Within ML-DFT (r2SCAN), NbRh3 on Si(110) is found to have an interface energy of -0.94 J/m².

NbB/ZnSe (110) was studied in ML-DFT (r2SCAN), where its interface energy equals 1.55 J/m².

Within ML-DFT (r2SCAN), NbH2/Si (001), with Mg segregated at the interface is found to have an interface energy of 1.01 J/m².

Sr/AlGaSb2 (001) was studied in ML-DFT (r2SCAN), where its interface energy equals -2.60 J/m².

Within ML-DFT (r2SCAN), TiAl on α-Ga2O3(0001) is found to have an interface energy of -3.87 J/m².

Within ML-DFT (r2SCAN), Hf2Si/β-Ga2O3 (001) is found to have an interface energy of -2.60 J/m².

NiAl/AlGaSb2 (001) was studied in ML-DFT (r2SCAN), where its interface energy equals 1.17 J/m².

FeGe on Cd2SeTe(110) was studied in ML-DFT (r2SCAN), where its interface energy equals 1.47 J/m².

Rh2Si/ZnO (000-1) was studied in ML-DFT (r2SCAN), where its interface energy equals 0.89 J/m².

Within ML-DFT (r2SCAN), Ta2AlC/Ge (111) is found to have an interface energy of 0.64 J/m².

ScSi/InAs (110) was studied in ML-DFT (r2SCAN), where its interface energy equals -0.19 J/m².

Within ML-DFT (r2SCAN), Ti3Ga/diamond (111) is found to have an interface energy of 2.23 J/m².

Y3Si5/SiGe (001) was studied in ML-DFT (r2SCAN), where its interface energy equals 0.73 J/m².

Ho/6H-SiC (0001) was studied in ML-DFT (r2SCAN), where its interface energy equals 0.69 J/m².

Hf5Ga3/Ga2AsSb (110) was studied in ML-DFT (r2SCAN), where its interface energy equals 0.28 J/m².

BaSi/6H-SiC (0001) was studied in ML-DFT (r2SCAN), where its interface energy equals 1.84 J/m².

YB12/InAs (001) was studied in ML-DFT (r2SCAN), where its interface energy equals 1.59 J/m².

Within ML-DFT (r2SCAN), Pd5In3/AlGaAs2 (110) is found to have an interface energy of 0.75 J/m².

Within ML-DFT (r2SCAN), Rh2Sn/c-BN (001) is found to have an interface energy of 4.62 J/m².

Within ML-DFT (r2SCAN), NbRh/GaN (10-10) is found to have an interface energy of 1.06 J/m².

Ni2B/β-Ga2O3 (010) was studied in ML-DFT (r2SCAN), where its interface energy equals 1.94 J/m².

VCoSi/Si (110) was studied in ML-DFT (r2SCAN), where its interface energy equals 1.51 J/m².

Within ML-DFT (r2SCAN), Na/AlGaSb2 (110) is found to have an interface energy of -1.00 J/m².

Within ML-DFT (r2SCAN), HfNi2Si2/N-terminated diamond (001) is found to have an interface energy of 2.48 J/m².